Calculated results with some random noise added

Crystal & Space group & System & Theory & Result \\
\hline
SiC & P63mc & Ca migration by the interstitial mechanism, 4H, charge +2 & approximate DFT (r2SCAN) & Em in the (0 0 1) plane 2.63 eV \\
tungstenite (WS2) & P63/mmc & vacancy on the W sublattice next to S-site O (VW–OS) & approximate hybrid DFT (HSE06) & binding energy of the complex ((O_S-V_W)^{2-} from O_S^{0} + V_W^{2-}, positive = bound) 0.32 eV \\
2H-MoS2 & P63/mmc & S-site Cl next to S-site Cl (ClS–ClS) & approximate hybrid DFT (HSE06) & binding energy of the complex ((Cl_S-Cl_S)^{0} from Cl_S^{0} + Cl_S^{0}, positive = bound) 0.13 eV \\
monoclinic HfO2 & - & Cu at an interstitial site (Cu_i) & approximate hybrid DFT (HSE06) & (2+/3+) CTL above the VBM 0.98 eV \\